Estimates only: a machine-learned model predicted what each named method would give, and no value below is a calculation or measurement. Some random noise has been added.

Note that the estimated hybrid DFT (HSE06) complex binding energy for neutral pair from neutral constituents (> 0 is attractive) for the Sn-Fe pair (Sn_Si–Fe_i) in zinc blende SiC is 0.4 eV.
Property: E_bind (isolated defects minus complex) for neutral pair from neutral constituents; system: a cobalt interstitial paired with a substitutional hydrogen impurity at the oxygen site in monoclinic HfO2 (P21/c); estimated hybrid DFT (HSE06) value: 2.81 eV.
For the (Hfᵢ + Sb_Se) complex in cubic zinc(II) selenide, the E_bind for neutral defects (positive = bound) at the estimated hybrid DFT (HSE06) level of theory is about 2.99 eV.
What does estimated hybrid DFT (HSE06) give for the binding energy (positive = bound) for neutral pair from neutral constituents of the Ge–Cr complex (Ge_{Ga}–Cr_{i}) in GaAs (gallium(III) arsenide)? 0.39 eV.
Checked the estimated hybrid DFT (HSE06) binding energy (neutral pair from neutral constituents, > 0 is attractive) for Nb on Sn's site next to interstitial C in alpha-SnO (P4/nmm) and got 2.00 eV.
The estimated hybrid DFT (HSE06) value of the Eb for neutral pair from neutral constituents (energy cost of separating the pair) for a sodium–palladium defect pair (Na_i–Pd_i) in tetragonal GeO2 is 1.5 eV.
Next is the Na-O pair (Naᵢ–Oᵢ) in β-trisilicon tetranitride (P6₃/m), where estimated hybrid DFT (HSE06) puts the E_bind for neutral defects (positive = bound) at 3.0 eV.
Property: binding energy of the complex for neutral pair from neutral constituents (energy cost of separating the pair); system: interstitial Ag next to interstitial vanadium in cubic Y2O3 (Ia-3); estimated hybrid DFT (HSE06) value: 0.23 eV.
Our estimated hybrid DFT (HSE06) estimate of the association energy for neutral pair from neutral constituents (positive if bound) for rhenium replacing aluminum neighboring interstitial nickel in wurtzite AlN is 1.60 eV.
Within estimated hybrid DFT (HSE06), the binding energy (positive if they attract) (between neutral defects) for V_La-Oᵢ in hexagonal lanthana (#164) comes to 0.49 eV.
